None of the values below was calculated or measured; each is a machine-learned estimate of what the named method would yield. Some random noise has been added.

Note on an extra W atom between lattice sites at the interface of amorphous Sc0.6La0.4O1.5 on Si(001) (remark: an idealized interface; a learned potential made the glass): energy of segregation (dopant at the optimal interface site minus dopant in the semiconductor) with ML-predicted r2SCAN is -1.36 eV.
For the work of separation (relaxed separated slabs minus the joined interface, per unit area, with the impurity on its preferred side) for W(110) on N-ended TaN(11-21) (ε-TaN structure) with 8.6 atoms/nm² of S between them (remark: not checked against measurements), the ML-predicted r2SCAN value is about 1.0 J/m2.
ML-predicted HSE06 puts the pair stabilization energy (energy saved by combining two neutral defects into a neutral complex) for the O interstitial paired with Al substituting for In at nearest-neighbour distance in zinc-blende InP at 1.2 eV.
With the ML-predicted r2SCAN functional, the interfacial segregation energy (energy at the preferred interface site, taking the semiconductor interior as zero) for the ErBi (relaxed from COD 1539423)/Si(111) interface with a single Nb interstitial (remark: an idealized interface) works out to -1.65 eV.
In the case of the Mo(110)/V-ended A15-type V3Si(001) interface with 6.9 atoms of N per square nanometre (remark: not checked against measurements), the work of adhesion (energy per area to part the interface into relaxed surfaces, leaving the impurity where the energy is lower) from ML-predicted r2SCAN is 3.47 J/m².
Using ML-predicted r2SCAN+rVV10, we find that the relaxed interfacial work of separation for a layer of Au(001) on a substrate of anti-CdI2-type Nb2C(01-12) with 5.2 atoms of O per square nanometre sandwiched between them (remark: this method has passed no lab check, and failed one on pairs that react) is 1.6 J/m².
Density functional theory with ML-predicted r2SCAN puts the relaxed interfacial work of separation for a film of CuAu(101) on C49-type TiSi2(010) with an amount of S equivalent to 2/3 ML at the interface (remark: not checked against measurements) at about 0.5 J/m².
Within the ML-predicted HSE06 approximation, the defect-pair binding energy (all species neutral, positive for attraction) for a pair of adjacent defects in HfZrO4 comprising La occupying one Hf site and substitutional Fe on the Hf site takes the value 1.0 eV.
The defect binding energy (pair and separate parts all uncharged, positive means bound) that ML-predicted HSE06 assigns to a complex of interstitial Ru and one S atom in an interstitial position at nearest-neighbour separation in SnO (P4/nmm) is about 0.9 eV.
ML-predicted HSE06 | a defect pair in θ-Al2O3 with P on the Al sublattice next to the V_Al defect (remark: all defects neutral) | pair binding energy | 6.3 eV
